Estimates from a network trained on simulations for materials that may not exist (not calculations):

Calculations on an In0.9375Ga0.0625As0.5625P0.4375/Al0.1875Ga0.8125As0.75P0.25 heterostructure grown on GaAs(001) with ML-HSE06 + SOC (remark: this method failed a lab check) yield a hole barrier from the first layer into the second of 0.3 eV.